Estimates for ideal, clean interfaces

When ScPdSb(110) [F$\bar{4}$3m] deposited on CrSi$_2$(10$\bar{1}$0) [P6$_2$22] is calculated with surrogate r2SCAN+rVV10, the work of interfacial separation is 3 J/m².

We ran surrogate r2SCAN+rVV10 on Na$_3$AgO$_2$(001) [Ibam] deposited on CaHCl(001) [P4/nmm] and found that its work of interfacial separation is 0.3 J/m².

We ran surrogate r2SCAN+rVV10 on P4/mmm CoPt(001) on P-3m1 SiTe2(01-11) and found that its work of interfacial separation is 3.4 J/m².

When Im-3m Cr(110) on Fm-3m Pt(100) is calculated with surrogate r2SCAN+rVV10, the work of interfacial separation is 5.8 J/m².

We ran surrogate r2SCAN+rVV10 on HfTe$_2$(0001) [P$\bar{3}$m1] deposited on Mo$_3$Ge(111) [Pm$\bar{3}$n] and found that its work of interfacial separation is 1.6 J/m².

When V$_3$Ge(100) [Pm$\bar{3}$n] deposited on Cs$_2$ZrCl$_6$(100) [Fm$\bar{3}$m] is calculated with surrogate r2SCAN+rVV10 (remark: this method failed a lab check: work of separation), the work of interfacial separation is 0.4 J/m².

When Zr$_9$S$_2$(001) [I4$_1$/amd] deposited on Pb(100) [Fm$\bar{3}$m] is calculated with surrogate r2SCAN+rVV10, the work of interfacial separation is 2.5 J/m².

We ran surrogate r2SCAN+rVV10 on V$_3$Ge(100) [Pm$\bar{3}$n] deposited on TbTe(100) [Fm$\bar{3}$m] and found that its work of interfacial separation is 1.7 J/m².

We ran surrogate r2SCAN+rVV10 on IrO$_2$(100) [P4$_2$/mnm] deposited on YPtSb(100) [F$\bar{4}$3m] (remark: this method failed a lab check: work of separation) and found that its work of interfacial separation is 2.7 J/m².

We ran surrogate r2SCAN+rVV10 on Pd(111) deposited on TaB(111) (remark: this method has passed no lab check, and failed one on pairs that react) and found that its work of separation (WoS) is 4.5 J/m².

When Zr(10$\bar{1}$0) [P6$_3$/mmc] deposited on InPS$_4$(100) [I$\bar{4}$] is calculated with surrogate r2SCAN+rVV10 (remark: this method failed a lab check: work of separation), the work of interfacial separation is 3.1 J/m².

When Ta(110) on WO3(010) (monoclinic tungsten trioxide structure) is calculated with surrogate r2SCAN+rVV10 (remark: this method failed a lab check: a work of adhesion's change between two substrates), the work of separation (WoS) is 2.9 J/m².

When NdCd(100) [Pm$\bar{3}$m] deposited on MoO$_3$(100) [Pnma] is calculated with surrogate r2SCAN+rVV10 (remark: this method failed a lab check: work of separation), the work of interfacial separation is 4 J/m².

We ran surrogate r2SCAN+rVV10 on Ni(111) [Fm$\bar{3}$m] deposited on V(111) [Im$\bar{3}$m] and found that its work of interfacial separation is 4.9 J/m².

When SrSn(010) [Cmcm] deposited on AlGaN$_2$(100) [Pmc2$_1$] [wurtzite (11-20)] is calculated with surrogate r2SCAN+rVV10 (remark: this method failed a lab check: work of separation), the work of interfacial separation is 0.9 J/m².

When Ag(110) [Fm$\bar{3}$m] deposited on NbSb$_2$(20$\bar{1}$) [C2/m] is calculated with surrogate r2SCAN+rVV10, the work of interfacial separation is 1.6 J/m².